Approximate values: calculated results with some random noise added.

Turning to the In0.5Al0.5P/In0.5Ga0.5P(001) heterojunction with an interfacial Sb_P defect (0.78×10¹⁴ cm⁻²), the approximate DFT-r2SCAN E(solute at interface) − E(solute in bulk In0.5Ga0.5P) amounts to 0.01 eV.
In this work, the E(solute at interface) − E(solute in bulk GaN) for interstitial Cl at the AlN/GaN(0001) interface (2.85×10¹⁴ cm⁻²) at the approximate DFT-r2SCAN level is about -0.26 eV.
Question: For interstitial H at the In0.25Ga0.75As/GaAs(001) interface (1.56×10¹⁴ cm⁻²), what is the E(solute at interface) − E(solute in bulk GaAs) in approximate DFT-r2SCAN? Answer: -0.14 eV.
Q: What is the approximate DFT-HSE06 E(solute at interface) − E(solute in bulk In0.5Ga0.5As) for the In0.5Al0.5As/In0.5Ga0.5As(001) heterojunction with an interfacial O_As defect (1.44×10¹⁴ cm⁻²)? A: about -0.99 eV.
This section concerns Li in an interfacial interstitial site of the Ge-on-Si0.25Ge0.75(001) heterostructure (0.79×10¹⁴ cm⁻²) (remark: the alloy is an ordered stand-in), whose energy of segregation from the germanium interior to the interface in approximate DFT-r2SCAN is about 0.08 eV.
The energy of segregation from the silicon interior to the interface that approximate DFT-HSE06 assigns to Na as an interstitial at the interface of Si0.5Ge0.5 on Si(001) (1.69×10¹⁴ per cm²) (remark: the alloy is an ordered stand-in) is about -0.20 eV.
